Estimates, from a fitted model

ML-estimated polycrystalline bulk modulus [GPa]
HfNbZrV: 110
Mn0.1Fe0.9: 140
Mg(BrO3)2 (magnesium bromate): 21
TiSb6: 51
NaErF4 (sodium erbium tetrafluoride): 76
DyNi3Fe2 (P6/mmm, no. 191): 130
TiPRh: 200
Cs12MgHf3TeO16: 44
LaMn0.9Ga0.1O3: 140
ZnBiIO2: 44
Ti3Si0.12Ge0.88C2: 180
H4NaRb3: 12
YbMg2Bi1.6Sb0.4: 39
Fe2.5Ga0.5O4 (Fd-3m, no. 227): 190
F2: 4.0
EuBr2: 29